ML-r²SCAN, quasi-harmonic to first order gives Ce5Cu5Sb6As4 [P4/nmm] a mean linear thermal expansion coefficient at 300 K from r2SCAN of 15.0 ×10⁻⁶ K⁻¹.
ML-r²SCAN, quasi-harmonic to first order predicts that Cr5O4 [R-3m, no. 166] has a mean linear thermal expansion coefficient at 300 K from r2SCAN of 9.6 ×10⁻⁶ K⁻¹.
ML-r²SCAN+U gives Ca2SiO4 [Fd-3m, no. 227] an average linear thermal expansivity at T = 300 K of 8.8 ×10⁻⁶ K⁻¹.
ML-r²SCAN+rVV10, quasi-harmonic to first order predicts that Ba6GaAs4P [Cmce, no. 64] has a mean linear thermal expansion coefficient at 300 K from r2SCAN of 14.2 ×10⁻⁶ K⁻¹.
ML-r²SCAN+rVV10, quasi-harmonic to first order gives BeZn2P2 [P42/nmc] a mean linear thermal expansion coefficient at 300 K from r2SCAN of 11.8 ×10⁻⁶ K⁻¹.
ML-r2SCAN predicts that ZnH12C16 [Pbam, no. 55] has an average linear thermal expansivity at T = 300 K of 21.6 ×10⁻⁶ K⁻¹.
ML-r²SCAN, quasi-harmonic to first order gives MoRe4Al4 [I4/mmm] a mean linear thermal expansion coefficient at 300 K from r2SCAN of 6.2 ×10⁻⁶ K⁻¹.
ML-r²SCAN, quasi-harmonic to first order gives Li4MoO5 [P-1, no. 2] a mean linear thermal expansion coefficient at 300 K from r2SCAN of 25.4 ×10⁻⁶ K⁻¹.
ML-r2SCAN gives Ga2Si3GeAs3 [P21/c, no. 14] an average linear thermal expansivity at T = 300 K of 5.4 ×10⁻⁶ K⁻¹.
ML-r²SCAN, quasi-harmonic to first order predicts that LiFeO2 [P63/mmc, no. 194] has a mean linear thermal expansion coefficient at 300 K from r2SCAN of 18.1 ×10⁻⁶ K⁻¹.
ML-r2SCAN gives MgAgHgSbF10 [P1, no. 1] an average linear thermal expansivity at T = 300 K of 20.8 ×10⁻⁶ K⁻¹.
ML-r2SCAN gives PrSmTe3 [Pnma] an average linear thermal expansivity at T = 300 K of 12.8 ×10⁻⁶ K⁻¹.
ML-r²SCAN, quasi-harmonic to first order gives Hf9Mg2Sn3B [P21] a mean linear thermal expansion coefficient at 300 K from r2SCAN of 8.4 ×10⁻⁶ K⁻¹.
ML-r2SCAN predicts that Hf2ZrSnO8 [P-1, no. 2] has an average linear thermal expansivity at T = 300 K of 4.6 ×10⁻⁶ K⁻¹.
ML-r2SCAN gives Mg3Zn2Ga4 [C2/m, no. 12] an average linear thermal expansivity at T = 300 K of 21.2 ×10⁻⁶ K⁻¹.
ML-r2SCAN gives Ti4GeSi3 [P21/m] an average linear thermal expansivity at T = 300 K of 8.6 ×10⁻⁶ K⁻¹.
ML-r2SCAN gives HfYN2 [R3c, no. 161] an average linear thermal expansivity at T = 300 K of 6.7 ×10⁻⁶ K⁻¹.
ML-r2SCAN gives Ta5CuRh9 [P-1, no. 2] an average linear thermal expansivity at T = 300 K of 7.7 ×10⁻⁶ K⁻¹.
ML-r²SCAN, quasi-harmonic to first order predicts that Y4ZnS3 [Cc, no. 9] has a mean linear thermal expansion coefficient at 300 K from r2SCAN of 11.2 ×10⁻⁶ K⁻¹.
ML-r2SCAN predicts that Sr2Ti3AlN2 [Cm, no. 8] has an average linear thermal expansivity at T = 300 K of 9.5 ×10⁻⁶ K⁻¹.
ML-r²SCAN, quasi-harmonic to first order predicts that KErO2 [R-3m, no. 166] has a mean linear thermal expansion coefficient at 300 K from r2SCAN of 12.4 ×10⁻⁶ K⁻¹.
ML-r2SCAN predicts that ordered Mg1.75Zn0.25Ge [P63mc, no. 186] has an average linear thermal expansivity at T = 300 K of 17.2 ×10⁻⁶ K⁻¹.
ML-r²SCAN, quasi-harmonic to first order gives Y5N4 [Fm-3c, no. 226] a mean linear thermal expansion coefficient at 300 K from r2SCAN of 7.4 ×10⁻⁶ K⁻¹.
ML-r2SCAN predicts that Zr4Tl4C3 [R-3m, no. 166] has an average linear thermal expansivity at T = 300 K of 11.0 ×10⁻⁶ K⁻¹.
ML-r²SCAN, quasi-harmonic to first order predicts that Cu2RuIn [Fm-3m, no. 225] has a mean linear thermal expansion coefficient at 300 K from r2SCAN of 13.9 ×10⁻⁶ K⁻¹.
ML-r2SCAN gives BaCo2Si2 [I4/mmm, no. 139] an average linear thermal expansivity at T = 300 K of 10.4 ×10⁻⁶ K⁻¹.
ML-r²SCAN, quasi-harmonic to first order predicts that Ba14CuNi2Pt5 [P-6c2] has a mean linear thermal expansion coefficient at 300 K from r2SCAN of 16.0 ×10⁻⁶ K⁻¹.
ML-r2SCAN predicts that As [Fd-3m] has an average linear thermal expansivity at T = 300 K of 8.8 ×10⁻⁶ K⁻¹.
ML-r²SCAN, quasi-harmonic to first order gives BaCo2Cu2Si2O10 [Fd-3m, no. 227] a mean linear thermal expansion coefficient at 300 K from r2SCAN of 7.3 ×10⁻⁶ K⁻¹.
ML-r²SCAN, quasi-harmonic to first order gives Hf4CuSi2Rh7 [P-3m1] a mean linear thermal expansion coefficient at 300 K from r2SCAN of 8.9 ×10⁻⁶ K⁻¹.
ML-r²SCAN, quasi-harmonic to first order gives Mg2Ni3P [P63/mmc, no. 194] a mean linear thermal expansion coefficient at 300 K from r2SCAN of 13.5 ×10⁻⁶ K⁻¹.
ML-r²SCAN, quasi-harmonic to first order gives ScAuGe [P63mc, no. 186] a mean linear thermal expansion coefficient at 300 K from r2SCAN of 12.8 ×10⁻⁶ K⁻¹.